Surrogate-model predictions

crystal & case & method & migration barrier [eV] \\
\hline
rutile titanium dioxide & diffusion of interstitial Co, q=+1 & surrogate DFT (r2SCAN) & 0.84 \\